Estimated by a model fitted to DFT

Q: What does ML-HSE06 give for a nearest-neighbor pair of interstitial N and a F_i interstitial in monoclinic HfO2?
A: The fixed-charge binding energy (q = 0) is 1.02 eV.

Task: estimate the ML-HSE06 result for a Fe atom at an interstitial site next to a H atom at an interstitial site in rutile SnO2.
Answer: binding energy for Fe_i(+2) + H_i(+1) → Fe_i–H_i(+3) -0.53 eV

Task: estimate the estimated HSE06 result for the first-neighbour pair formed by the H_i defect and Ti occupying one Si site in Si2N2O (space group Cmc21).
Answer: binding energy for all-neutral constituents 1.48 eV

Q: What does ML-predicted HSE06 give for Cu on Zn's site next to interstitial Na in wurtzite ZnO?
A: The binding energy (positive if they attract) (Cu_Zn(0) + Na_i(+1) → Cu_Zn–Na_i(+1)) is 0.18 eV.

Task: estimate the ML-estimated HSE06 result for the Be_i-In_i complex in c-In2O3.
Answer: complex binding energy for total charge +5 -1.64 eV

Q: What does estimated HSE06 give for Nb on the In sublattice and an interstitial Ni atom on neighbouring sites in cubic InP (space group F-43m)?
A: The binding energy for Nb_In(+1) + Ni_i(0) → Nb_In–Ni_i(+1) is 0.21 eV.

Task: estimate the estimated HSE06 result for Ca on Zr's site next to In on Zr's site in monoclinic ZrO2 (space group P21/c).
Answer: binding energy of the neutral pair 0.82 eV

Q: What does estimated HSE06 give for an Y atom occupying a C site next to an extra, interstitial O atom in 3C-SiC?
A: The binding energy for all-neutral constituents is 1.22 eV.

Task: estimate the estimated HSE06 result for C on N's site next to Mg on Si's site in beta-Si3N4 (space group P63/m).
Answer: association energy for C_N(0) + Mg_Si(-1) → C_N–Mg_Si(-1) 0.97 eV

Q: What does surrogate HSE06 give for the 1NN complex of substitutional Cl on the O site with substitutional Ge on the Al site in α-Al2O3?
A: The Fermi-level-dependent binding energy at the valence band's top is -0.36 eV.

Task: estimate the ML-HSE06 result for interstitial O directly beside Cd substituting for Si in α-quartz SiO2 (space group P3221).
Answer: binding energy of the +1 complex 2.21 eV

Q: What does surrogate HSE06 give for S substituting for N immediately neighbouring Ga occupying one N site in BN (space group F-43m)?
A: The energy lowering upon pairing, Ga_N(+1) + S_N(+1) → Ga_N–S_N(+2) is -0.48 eV.